Predictions of a model fitted to DFT for materials that may not exist

Q: What does ML-r2SCAN with HSE06's shift give for non-crystalline lanthanum aluminum hafnium oxide (Al/(La+Al+Hf) = 0.19, Hf/(La+Al+Hf) = 0.07) (remark: a learned potential made the glass; this method failed a lab check)?
A: The estimated Tauc gap is 5.20 eV.

Q: What does ML-r2SCAN with HSE06's shift give for amorphous Si59Zr26Hf15 oxide (remark: a learned potential made the glass; this method failed a lab check)?
A: The estimated Tauc gap is 5.78 eV.

Q: What does ML-r2SCAN with HSE06's shift give for non-crystalline As-Te-Ge-Sb (37 at.% Te, 11 at.% Ge and 8 at.% Sb, balance As) (remark: a learned potential made the glass; this method failed a lab check)?
A: The estimated Tauc gap is 0.65 eV.

Q: What does ML-r2SCAN with HSE06's shift give for non-crystalline Ge-Se-As (39 at.% Se and 10 at.% As, balance Ge) (remark: a learned potential made the glass; this method failed a lab check)?
A: The estimated Tauc gap is 0.65 eV.

Task: estimate the ML-r2SCAN with HSE06's shift result for non-crystalline tantalum niobium lanthanum oxide (Nb/(Ta+Nb+La) = 0.3, La/(Ta+Nb+La) = 0.23) (remark: a learned potential made the glass; this method failed a lab check).
Answer: estimated Tauc gap 4.53 eV

Q: What does ML-r2SCAN with HSE06's shift give for non-crystalline silicon bismuth aluminum oxide (Bi/(Si+Bi+Al) = 0.24, Al/(Si+Bi+Al) = 0.17) (remark: a learned potential made the glass; this method failed a lab check)?
A: The estimated Tauc gap is 4.60 eV.

Task: estimate the ML-r2SCAN with HSE06's shift result for non-crystalline germanium silicon niobium oxide (Si/(Ge+Si+Nb) = 0.31, Nb/(Ge+Si+Nb) = 0.28) (remark: a learned potential made the glass; this method failed a lab check).
Answer: estimated Tauc gap 4.87 eV

Task: estimate the ML-r2SCAN with HSE06's shift result for amorphous Sb42B35Y15Te8 oxide (remark: a learned potential made the glass; this method failed a lab check).
Answer: estimated Tauc gap 3.89 eV

Task: estimate the ML-r2SCAN with HSE06's shift result for non-crystalline zirconium silicon bismuth oxide (Si/(Zr+Si+Bi) = 0.33, Bi/(Zr+Si+Bi) = 0.32) (remark: a learned potential made the glass; this method failed a lab check).
Answer: estimated Tauc gap 4.25 eV

Q: What does ML-r2SCAN with HSE06's shift give for non-crystalline lanthanum titanium zirconium oxide (Ti/(La+Ti+Zr) = 0.25, Zr/(La+Ti+Zr) = 0.23) (remark: a learned potential made the glass; this method failed a lab check)?
A: The estimated Tauc gap is 4.69 eV.

Q: What does ML-r2SCAN with HSE06's shift give for non-crystalline LaYON (38.4 at.% La, 7.9 at.% Y, 22.6 at.% O and 31.2 at.% N) (remark: a learned potential made the glass; this method failed a lab check)?
A: The estimated Tauc gap is 2.56 eV.

Q: What does ML-r2SCAN with HSE06's shift give for amorphous Zr50Ta40K10 oxide (remark: a learned potential made the glass; this method failed a lab check)?
A: The estimated Tauc gap is 4.86 eV.

Task: estimate the ML-r2SCAN with HSE06's shift result for non-crystalline LaWON (28.1 at.% La, 9.4 at.% W, 46.9 at.% O and 15.6 at.% N) (remark: a learned potential made the glass; this method failed a lab check).
Answer: estimated Tauc gap 3.48 eV

Q: What does ML-r2SCAN with HSE06's shift give for non-crystalline Si-In-Te (26 at.% In and 6 at.% Te, balance Si) (remark: a learned potential made the glass; this method failed a lab check)?
A: The estimated Tauc gap is 0.89 eV.

Q: What does ML-r2SCAN with HSE06's shift give for non-crystalline magnesium silicon aluminum oxide (Si/(Mg+Si+Al) = 0.33, Al/(Mg+Si+Al) = 0.24) (remark: a learned potential made the glass; this method failed a lab check)?
A: The estimated Tauc gap is 5.62 eV.

Task: estimate the ML-r2SCAN with HSE06's shift result for non-crystalline LaON (49.2 at.% La, 5.1 at.% O and 45.8 at.% N) (remark: a learned potential made the glass; this method failed a lab check).
Answer: estimated Tauc gap 2.48 eV